ML-r²SCAN+rVV10 on a learned potential's paths predicts that Br migration by the interstitial mechanism in HgGa2Br6 (C2/c) (charge: -1, path: the easiest) has a migration barrier of 0.43 eV. ML-r²SCAN with HSE06 band edges gives F incorporated on the S sublattice in ZnBeS2 (Pna21, #33) (in the growth that favours it most) (remark: further charges may be stable) a formation energy ΔEf with the Fermi level at the center of the bandgap of 1.81 eV. ML-r²SCAN on a learned potential's paths gives Te interstitial migration in CdZn7Te8 (F-43m, #216) (path: the easiest) a migration barrier of 0.17 eV. ML-r²SCAN+U gives CaV3CrFe2O13 (P21/m, #11) an effective mass of electrons of 12.2 m_e. ML-HSE06 gives HfNi6TeO11 (Pbcn, #60) a high-frequency dielectric constant of 4.49. ML-HSE06 on a learned potential's paths gives Te migration by the vacancy mechanism in HgZnTe2 (P-4m2) (charge: -2, path: the easiest) a migration barrier of 1.12 eV. ML-HSE06 gives Be2GaGeSiN5 (Cmc21, #36) a predicted band-gap energy of 4.79 eV. ML-r²SCAN+rVV10 predicts that amorphous (SnO2)0.734(In2O3)0.234(Al2O3)0.032 (remark: a learned potential made the glass) has a formation energy of -1.82 eV atom⁻¹.